Estimates for ideal, clean interfaces

- Fm-3m Al(100) on Pm-3n W(110): ML-predicted r2SCAN+rVV10 work of separation 5.02 J/m^2
- CoPt(001) on a Hf(10-10) substrate: ML-predicted r2SCAN+rVV10 work of separation 5.34 J/m^2